## PbSnO3/KTa0.75Nb0.25O3 on BaZr0.75Sn0.25O3(001)
an ML model of a dielectric-dependent hybrid + spin-orbit coupling results
remark: this method failed a lab check
conduction band offset E<sub>c</sub>(second layer) − E<sub>c</sub>(first layer): -0.1 eV

## MnZr<sub>2</sub>N<sub>3</sub> (space group R3m)
ML-r2SCAN results
E<sub>f</sub>: -1.4 eV/atom

## 3C-SiC(110)–ScIn<sub>3</sub> interface
ML-r2SCAN results
specific interfacial energy: 1.8 J/m2

## AlAs/Al<sub>x</sub>Ga<sub>1−x</sub>As (x = 0.125) heterostructure on a (001) AlSb substrate
ML-HSE06 + spin-orbit coupling results
remark: this method failed a lab check
conduction band offset E<sub>c</sub>(second layer) − E<sub>c</sub>(first layer): -0.4 eV

## amorphous HfO<sub>2</sub> with an AuTi metal gate
ML-r2SCAN results
remark: a learned potential made the glass; this method failed a lab check
effective work function of the metal on the dielectric: 3.7 eV

## HgBeTe2 (space group Pmc21)
ML-HSE06 results
estimated energy band gap: 1.4 eV

## amorphous HfO<sub>2</sub> with a crystalline Pt<sub>3</sub>W metal gate, with 2 O/nm² at the interface
ML-r2SCAN results
remark: a learned potential made the glass; this method failed a lab check
effective work function of the metal on the dielectric: 5.0 eV

## lanthanum yttrium silicon oxide glass (Y/(La+Y+Si) = 0.39, Si/(La+Y+Si) = 0.21)
ML-r2SCAN results
remark: a learned potential made the glass
estimated bandgap with tail states: 4.2 eV

## Mn9CuSiGe4O17 (space group P1), Ge migration by the vacancy mechanism, charge: 2, path: the easiest
ML-r2SCAN on a learned potential's paths results
diffusion barrier: 1.1 eV

## Ba<sub>2</sub>NiGe<sub>3</sub> (space group P6/mmm)
ML-r2SCAN results
B<sub>0</sub>: 55 GPa

## tetragonal HgCdTe<sub>2</sub>(100) [zincblende (110)]/orthorhombic Ba<sub>3</sub>P<sub>4</sub>(110) stack
ML-r2SCAN+rVV10 with HSE06 band edges results
valence band offset E<sub>v</sub>(film) − E<sub>v</sub>(substrate): -0.3 eV

## Zn<sub>3</sub>MnS<sub>4</sub>(210) (space group P-43m)
ML-r2SCAN results
ionization energy: 5.7 eV